Surrogate-model predictions

compound  method  remark  interfacial work of separation [J m-2]
PtS(110) [P42/mmc] covered by VNi3(101) [I4/mmm]  ML-predicted r²SCAN+rVV10  this method failed a lab check: work of separation  3.93
MgBe2N2(0001) [P-3m1] covered by Zn(0001) [P63/mmc]  ML-predicted r²SCAN+rVV10  this method failed a lab check: work of separation  0.63
Fm-3m Pt(111) on I4/mcm Mo2B(101)  ML-predicted r²SCAN+rVV10  -  5.07
SrMg2As2(10-11) [P-3m1] covered by Cs(100) [Im-3m]  ML-predicted r²SCAN+rVV10  this method failed a lab check: work of separation  0.29
Ti2N(210) [P42/mnm] covered by Rh2P(110) [Fm-3m]  ML-predicted r²SCAN+rVV10  -  3.73
RbLaS2(10-14) [R-3m] covered by NaScO2(10-14) [R-3m]  ML-predicted r²SCAN+rVV10  -  0.59
P42/mnm CrO2(101) on Im-3m K(110)  ML-predicted r²SCAN+rVV10  -  2.2
Ca2Ge(100) [Pnma] covered by NdB6(111) [Pm-3m]  ML-predicted r²SCAN+rVV10  this method failed a lab check: work of separation  0.97
CoSi2(110) [Fm-3m] covered by Re(10-10) [P63/mmc]  ML-predicted r²SCAN+rVV10  -  4.89
P63/mmc Ti2AlN(0001) on P63mc ZnS(0001)A  ML-predicted r²SCAN+rVV10  this method failed a lab check: work of separation  2.21
Ni2B(211) [I4/mcm] covered by TaTe2(20-1) [C2/m]  ML-predicted r²SCAN+rVV10  -  1.22
WSi2(110)/Cr(110) interface  ML-predicted r²SCAN+rVV10  this method has passed no lab check, and failed one on pairs that react  4.56
GdGaO3(110) [Pnma] covered by Ti5Al2C3(0001) [R-3m]  ML-predicted r²SCAN+rVV10  this method failed a lab check: work of separation  3.27
Sb2TeSe2(0001) [R3m] covered by NbTe2(10-1) [C2/m]  ML-predicted r²SCAN+rVV10  this method failed a lab check: work of separation  0.23
Cmcm HfSi2(010) on Pm-3m HoMg(110)  ML-predicted r²SCAN+rVV10  -  3
PtGe(001) [Pnma] covered by MoO2(001) [P42/mnm]  ML-predicted r²SCAN+rVV10  -  1.45
B2O3(01−11)/Cr(110) interface  ML-predicted r²SCAN+rVV10  this method failed a lab check: a work of adhesion's change between two substrates  1.06
Si2N2O(010)/Zn(0001) interface  ML-predicted r²SCAN+rVV10  this method failed its lab check  1.19
P63mc MoN(10-10) on P4/nmm ThOSe(001)  ML-predicted r²SCAN+rVV10  this method failed a lab check: work of separation  0.77
I4/m Ga2Te5(100) on Pmn21 Cu2HgSiSe4(010)  ML-predicted r²SCAN+rVV10  -  0.31
Fd-3m CoCr2O4(100) on Cmcm Sr3Sn2O7(100)  ML-predicted r²SCAN+rVV10  -  1.67
CsGeI3(11-20) [R3m] covered by GeO2(110) [P42/mnm]  ML-predicted r²SCAN+rVV10  -  0.4
Mg3Sb2(01-11) [P-3m1] covered by Be(10-11) [P63/mmc]  ML-predicted r²SCAN+rVV10  this method failed a lab check: work of separation  1.1
P-31m BaSb2O6(11-20) on I4/mcm RbN3(112)  ML-predicted r²SCAN+rVV10  -  0.72
Co(0001) on Zr-ended ZrB2(0001) (aluminium diboride structure)  ML-predicted r²SCAN+rVV10  this method has passed no lab check, and failed one on pairs that react  4.81
CoPt(100) [P4/mmm] covered by Zr5Te4(110) [I4/m]  ML-predicted r²SCAN+rVV10  -  2.51
ZrC(100) [Fm-3m] covered by FeAl6(100) [Cmcm]  ML-predicted r²SCAN+rVV10  -  2.38
SrMg2N2(0001) [P-3m1] covered by NbAs(101) [I41md]  ML-predicted r²SCAN+rVV10  this method failed a lab check: work of separation  1.45
PbTiO3(100) [Pm-3m] covered by NbN(100) [Fm-3m]  ML-predicted r²SCAN+rVV10  this method failed a lab check: work of separation  1.63
TiRu(100) [Pm-3m] covered by PtSn(10-11) [P63/mmc]  ML-predicted r²SCAN+rVV10  -  4.2
SrZrO3(010) [Pnma] covered by ZrRu(100) [Pm-3m]  ML-predicted r²SCAN+rVV10  this method failed a lab check: work of separation  1.95
Mo(110) [Im-3m] covered by Co2Si(101) [Pnma]  ML-predicted r²SCAN+rVV10  -  5.27